Formula; Space group; Method; Stiffness matrix element C44 [GPa]
Y4TaS2; Cmcm; ML-DFT (r2SCAN); 40.9
intermetallic Ca4CoSn; C2/m; ML-DFT (r2SCAN); 23.1
Pr2HfCd3Se5S3; Pnma; ML-DFT (r2SCAN); 29.5
La5NP4; Immm; ML-r2SCAN+rVV10; 36.1
CuWBr3Cl3; C2; ML-r2SCAN+U+rVV10; 8.8
Li2Ti3Zn4Ni3Pd2; Cmmm; ML-DFT (r2SCAN); 75.9
SnTa3Se6 (tin tantalum selenide); P63/mcm; ML-DFT (r2SCAN); 28.6
Zr2PdBi; P21/m; ML-DFT (r2SCAN); 61.7
intermetallic Sr3Ru2Pd9; Immm; ML-DFT (r2SCAN); 37.5
intermetallic Sc3PdGa; C2/m; ML-DFT (r2SCAN); 43.5
Sr3As2 (strontium arsenide); P-3m1; ML-r2SCAN+rVV10; 18.1
Ca3AlSi3 (calcium aluminum silicide); Pnma; ML-DFT (r2SCAN); 43.3